Predictions of a model fitted to DFT for real and hypothetical materials (not simulated directly):

Task: estimate the ML-r2SCAN+rVV10 result for tetragonal MoSi₂ (101) on top of tetragonal CuAl₂ (101) (remark: this method failed a lab check).
Answer: work of separation (WoS) 2.76 J/m2

Task: estimate the ML-r2SCAN+rVV10 result for chalcopyrite MgGeP₂ (001) on top of orthorhombic BaNb₂O₆ (021) (remark: this method failed a lab check).
Answer: work of separation (WoS) 0.91 J/m2

Task: estimate the ML-r2SCAN+rVV10 result for Cmc21 Cs2S3(110) on P-3m1 CaI2(0001), fit 2 (remark: this method failed a lab check).
Answer: work of separation (WoS) 0.14 J/m2

Q: What does ML-r2SCAN+rVV10 give for cubic SrO (100) on top of cubic GaAs (110) (remark: this method failed a lab check)?
A: The work of separation (WoS) is 0.45 J/m2.